Approximate values: calculated results with some random noise added.

In the approximate HSE06 description of migration of the chlorine interstitial in zinc-blende ZnTe (-1 charge state), the migration energy (E$_m$) for three-dimensional transport is 1.39 eV.
With exchange and correlation described by approximate r2SCAN, the migration energy (E$_m$) for three-dimensional transport for migration of the beryllium interstitial in zinc-blende GaSb (+2 charge state) (remark: r2SCAN's barrier changed by +0.40 eV from the smaller supercell to the larger, so it may not be converged in the cell's size) is about 0.09 eV.
Result for vacancy-mediated lanthanum diffusion on the yttrium sublattice in rhombohedral YOF (-3 charge state), approximate HSE06 level, migration energy in the (0 0 1) plane: about 3.39 eV.
If approximate r2SCAN is used for vacancy-mediated indium diffusion on the zinc sublattice in zinc-blende ZnSe (-1 charge state), the resulting migration energy (E$_m$) for three-dimensional transport is 1.1 eV.
Approximate HSE06 predicts the migration energy (E$_m$) for three-dimensional transport for migration of the tin interstitial in corundum Al$_2$O$_3$ (neutral) (remark: In r2SCAN a form with the displaced host atom further from the guest, or the host further rearranged, lies up to 0.4 eV below the lowest compact form) to be about 2.29 eV.
Modelling migration of the nitrogen interstitial in monoclinic ZrO$_2$ (-3 charge state) (remark: The r2SCAN search in 96 sites also met a path whose top is at only about 1.2 eV) with approximate r2SCAN, one finds that the migration energy in the (1 0 0) plane is 2.58 eV.
Property: migration barrier E$_m$ in the [0 0 1] direction; system: migration of the hafnium interstitial in zircon-type ZrSiO$_4$ (+2 charge state) (remark: In r2SCAN a form with the displaced host atom further from the guest, or the host further rearranged, lies up to 0.1 eV below the lowest compact form); approximate HSE06 value: about 0.21 eV.
